Surrogate-model predictions

1. cubic Si(111) deposited on cubic ZnS(111)B: ML-r²SCAN+rVV10 ideal work of separation 1.64 J/m²
2. δ-Ni2Si(100) deposited on fcc Pd(111): ML-r²SCAN+rVV10 ideal work of separation 4.21 J/m²
3. Au(111) on an orthorhombic perovskite-type LaInO3(001) substrate: ML-r²SCAN+rVV10 (remark: this method failed a lab check: a work of adhesion's change between two substrates) ideal work of separation 0.92 J/m²
4. monoclinic Zn3Mo2O9(001) deposited on cubic Ge(111): ML-r²SCAN+rVV10 ideal work of separation 1.17 J/m²